These calculated values have been blurred a little, so none is exact

compound	space group	system	theory	remark	result
4H-SiC	P63mc	vacancy of C next to a vacancy of C	approximate HSE06	-	ε(-1/-2) − E_V 2.3 eV
θ-Al2O3	-	complex of one Hf atom in place of a host Al atom and Si at a site normally held by Al at nearest-neighbour separation	approximate HSE06	-	thermodynamic 0/-1 level above the valence band 6.07 eV
HfZrO4	Pc	one Ta atom in place of a host Hf atom next to an extra H atom between lattice sites, an ordered alloy	approximate HSE06	some electrons of Ta_Hf–H_i(-5) may be the host's own; Ta_Hf–H_i(-5) may not be converged; some electrons of Ta_Hf–H_i(-6) may be the host's own; Ta_Hf–H_i(-6) may not be converged; the host may rearrange around Ta_Hf–H_i(-6)	transition level for -5/-6 relative to the VBM 5.8 eV
2H-AlN	-	Mg_Al-H_i complex	approximate HSE06	-	+1/0 level relative to the VBM -0.12 eV